ScPt3(100)/HoHg(110) stack, lattice match 4; ML-r²SCAN+rVV10 (remark: this method failed a lab check); work of separation: 4.15 J m⁻²
BiSr3H (Pm-3m, #221), interstitial H, in the growth that favours it most; ML-r²SCAN+rVV10 with HSE06 band edges (remark: further charges may be stable); E_form (EF at midgap): 0.34 eV
HoNaS2 (R-3m, #166); ML-GW (G0W0 from r²SCAN) (remark: 4f levels left out); estimated band gap: 4.03 eV
Ta3AlN4 (Pm-3m, #221), (111)-oriented surface; ML-r2SCAN meta-GGA; surface energy per unit area: 0.77 J m⁻²
Cu2NdSrTeO8 (P2_13, #198); ML-r2SCAN meta-GGA; electronic part of the relative permittivity (εel): 5.73
PrRb2Cl5 (Pnma, #62); ML-r²SCAN+rVV10; formation energy from the elements: -2.59 eV atom⁻¹
Cu2ZnSiTe2O2 (C2); ML-HSE06+D3; formation energy from the elements: -0.91 eV atom⁻¹
AgNO3 phase II, (100)-oriented surface; ML-r2SCAN meta-GGA; E_vac − E_VBM: 6.64 eV
Nb14AgO36 (R-3m, #166), (10-14)-oriented surface; ML-DFT (PBEsol); vacuum work function: 6.56 eV
BiCoGa (P3m1); ML-r²SCAN, quasi-harmonic to first order; direction-averaged linear expansion coefficient αL(300 K) computed with the r2SCAN functional: 16.4 ×10⁻⁶ K⁻¹
amorphous hafnium phosphorus oxide (P/(Hf+P) = 0.41); ML-r2SCAN meta-GGA (remark: a learned potential made the glass); static relative permittivity εr: 10.2
LiCeCl5 (C2/c), at 300 K; ML-r²SCAN+rVV10; isotopically pure lattice thermal conductivity: 0.91 W/mK
crystalline NbTiC2 on amorphous HfSiO4 with 4.5 O/nm² between them; ML-r2SCAN meta-GGA (remark: a learned potential made the glass; this method failed a lab check); EWF: 4.05 eV
AuFe on amorphous Al2O3; ML-r2SCAN meta-GGA (remark: a learned potential made the glass); unrelaxed W_sep: 0.66 J m⁻²
RhAsS3 (Pnma, #62), (101)-oriented surface, from the bulk band edges; ML-r²SCAN+rVV10; E_vac − E_VBM: 5.22 eV
Li3NaSiO4 (I4_1/a, #88), N on the O site; ML-DD-RSH-CAM (remark: further charges may be stable); charge-state transition level (0/1+) referenced to the VBM: 3.37 eV
BeCN2 (R-3m, #166), (01-15)-oriented surface, from the bulk band edges; ML-HSE06 hybrid DFT; E_vac − E_VBM: 6.86 eV
PdTaSi2 (P2_1/m, #11); ML-DFT (PBEsol); resistivity ρ at 300 K: 40.5 micro-ohm cm
AlGa2ZnMgAs3O2 (R3m, #160), (11-20)-oriented surface; ML-r2SCAN meta-GGA; surface energy per unit area: 0.73 J m⁻²
GaV2Tl3Ta3Se12 (P-1, #2); ML-r2SCAN meta-GGA; r2SCAN-BTE orientationally averaged lattice thermal conductivity at room temperature in the isotopically pure limit: 0.70 W/mK
Ru2OsAl3Sc2Y4 (Pmma, #51), Al vacancy migration, path: the easiest; ML-r²SCAN on a learned potential's paths; Em: 1.68 eV
Fm-3m Ir(100) on Pmc21 AlGaN2(100) [wurtzite (11-20)]; ML-r²SCAN+rVV10 with HSE06 band edges (remark: this method failed a lab check); n-type Schottky barrier: 2.20 eV
amorphous SiO2/HfO2 with an oxide layer of Ge, at 10.9×10¹⁴ cations/cm²; ML-r2SCAN meta-GGA (remark: a learned potential made the glass; this method failed a lab check; the HfO2 is largely crystalline); gate threshold voltage shift: -0.060 V
Ir5VCr6 (Cmmm, #65); ML-r2SCAN meta-GGA; plasma frequency: 3.89 eV
Al2Pd8Sb (C2/m, #12), (51-1)-oriented surface; an ML model of the study of adsorption in HSE06 (starting from r²SCAN's structures); E_ads(H) from HSE06: -0.51 eV
amorphous Ir95Sr5 oxynitride with 30% N; ML-r2SCAN meta-GGA (remark: a learned potential made the glass); static relative permittivity εr: 17.0
1L-ZrS3/Hf(0001); ML-r²SCAN+rVV10; unrelaxed work of adhesion: 6.25 J m⁻²
In3YLa2 (P4/mmm, #123); ML-DFT (PBEsol); resistivity ρ at 300 K: 46.2 micro-ohm cm
Si covered by amorphous CaTiO3; ML-r²SCAN with hybrid band edges (remark: a learned potential made the glass; this method failed a lab check); CBO (insulator relative to the semiconductor): 0.93 eV
Ba2ZrS4(001)/AgCl(100); ML-r²SCAN+rVV10 with HSE06 band edges; valence band offset (film relative to the substrate): 0.05 eV
leiteite (ZnAs2O4); ML-r2SCAN meta-GGA; average electron effective mass: 1.44 m0
Ca2Sb2Te2S3 (P-3m1, #164); ML-r2SCAN meta-GGA (remark: without LO-TO splitting); highest optical phonon frequency at Γ: 299 cm⁻¹